# Machine-learning estimates (not first-principles results)

With ML-hybrid DFT (HSE06), we obtain for BiMgCrO5 [P21/c] an estimated band gap of 1.88 eV. With ML-hybrid DFT (HSE06), we obtain for Ca3NbO5 [P1] an estimated band gap of 1.69 eV. With ML-DD-r²SCANH with spin-orbit coupling, we obtain for Ba2Mg14Sn7H16Os2 [Pm] an estimated band gap of 1.17 eV. With ML-hybrid DFT (HSE06), we obtain for Cl₄Ge₂H₃K₃ [Imm2] an estimated band gap of 2.43 eV. Calculations on ZnGa2SeS3 [P1] with ML-hybrid DFT (HSE06) yield an estimated band gap of 3.17 eV. With ML-hybrid DFT (HSE06), we obtain for ClInS [Cc] an estimated band gap of 3.11 eV. With ML-hybrid DFT (HSE06), we obtain for AsSSn₂ [R3̄m] an estimated band gap of 0.00 eV. With ML-hybrid DFT (HSE06), we obtain for AlCrN₃ [R3̄] an estimated band gap of 1.22 eV. Calculations on Ag₆Al₃N₅O₁₈Zn₆ [C2] with ML-hybrid DFT (HSE06) yield an estimated band gap of 2.12 eV. Calculations on CdCsSeTe₂Tl [Cc] with ML-hybrid DFT (HSE06) yield an estimated band gap of 1.41 eV. Calculations on B₂MgMn₂O₆ [R3̄] with ML-hybrid DFT (HSE06) yield an estimated band gap of 4.81 eV. With ML-hybrid DFT (HSE06), we obtain for TlO(OH) [Pnma] an estimated band gap of 1.38 eV.